Approximate values from a learned model for possibly hypothetical materials

crystal; space group; system; method; remark; result
GaRhAu (1 1 0) surface; I4_1md; -; ML-PBEsol; -; WF 4.93 eV
GeS2; P2_1/c; Ge-site Pt, Δμ at the growth limit of lowest defect ΔHf; ML-r2SCAN+rVV10 with HSE06 band edges; further charges may be stable; formation energy ΔEf with the Fermi level at the center of the bandgap 2.09 eV
amorphous indium-tellurium-selenium (3 at.% In, 28 at.% Te and 69 at.% Se); -; -; ML-r2SCAN+rVV10; a learned potential made the glass; energy of formation from the elements 0.07 eV per atom
Nb2GaN; P63/mmc; -; ML-r²SCAN; -; ΔHf -0.83 eV per atom
Mg2TaN3; C2/m; Cu in an interstitial position; ML-DD-RSH-CAM; further charges may be stable; trap level Et − Ev (0/+) 2.44 eV
Ta (110) bonded to rock salt-type CaO (001); -; -; ML-r2SCAN+rVV10; this method failed a lab check; ideal work of separation 1.20 J/m²
Ta (110) bonded to rock salt-type NaCl (001); -; -; ML-r2SCAN+rVV10 with HSE06 band edges; -; electron barrier height 2.13 eV
Ba11In7; Fm-3m; (100) surface; ML-r²SCAN; -; surface energy γ 0.45 J/m²
Ti4Be2C5; R-3m; neutral Ti vacancy, Ti-rich; ML-r²SCAN; -; E_f 6.86 eV
SrTiSn2Ge; P-3m1; Sn_i diffusion, path: the easiest; ML-r2SCAN on a learned potential's paths; -; migration barrier 0.24 eV
Fm-3m CoSi2(111) on P-3m1 SnS2(0001); -; -; ML-r2SCAN+rVV10 with HSE06 band edges; this method failed a lab check; electron barrier height 0.43 eV
Mo2S7; P3m1; -; ML-r²SCAN; -; total (electronic + ionic) dielectric constant 8.2
amorphous Si86Al14 oxynitride with 35% N; -; -; ML-r²SCAN; a learned potential made the glass; form. energy -2.18 eV per atom
AgSbS2; P4/mmm; -; ML-r2SCAN+rVV10; -; shear modulus of elasticity 26.2 GPa
Ca2Ni2Ag3; C2/m; -; ML-r²SCAN; -; shear modulus of elasticity 27.6 GPa
Ca (111) bonded to FeB-type ZrSi (210); -; -; ML-r2SCAN+rVV10; this method failed a lab check; ideal work of separation 1.75 J/m²
Re2P; I4/mmm; -; ML-r²SCAN; -; bulk modulus 317 GPa
amorphous germanium-arsenic-antimony (21 at.% Ge, 22 at.% As and 57 at.% Sb); -; -; ML-r²SCAN; a learned potential made the glass; ε(0) 31.9
SnBi2SbTe2; Imm2; neutral Te vacancy, Te-rich limit; ML-r2SCAN+rVV10; -; E_f 1.06 eV
Gd3Ta14CdIn14O36; Immm; -; ML-r²SCAN; -; predicted bandgap 0.00 eV
Bi(0001) on IrO2(110) (rutile structure); -; -; ML-r2SCAN+rVV10; this method failed a lab check; ideal work of separation 1.58 J/m²
La3OSbTe2; C2/m; -; ML-r²SCAN; without LO-TO splitting; ω_max(Γ) 335 1/cm
CuTcO4; I4_1/a; -; ML-HSE06; -; predicted bandgap 1.36 eV
CS2 (1 0 0) surface; Cmce; -; ML-r2SCAN+rVV10; -; IP 6.58 eV